Rough figures, taken from calculations and perturbed at random

monoclinic HfO2 (P21/c), Ba on Hf's site next to Nb on Hf's site; approximate HSE06 (remark: the host may rearrange around Ba_Hf–Nb_Hf(+1); the host may rearrange around Ba_Hf(0)); binding energy (positive if they attract) (Ba_Hf(0) + Nb_Hf(+1) → Ba_Hf–Nb_Hf(+1)) 0.4 eV